Compound  Space group  Method  Specific heat cv at 298 K [kJ/(kg K)]
TbTaSe  I4mm  ML-DFT (r2SCAN)  0.173
La3Ga5HfO14  P321  ML-DFT (r2SCAN)  0.378
CuFOTl  #9  ML-DFT (r2SCAN)  0.290
perovskite CoInO3  #62  ML-DFT (r2SCAN)  0.424
CaGa2O6  Pnma  ML-DFT (r2SCAN)  0.619
Ba3Sr3As4Po2  P-62m  ML-r²SCAN+rVV10  0.212
As2BaSr2  #164  ML-r²SCAN+rVV10  0.265
Al2Co3Cu10  #59  ML-DFT (r2SCAN)  0.398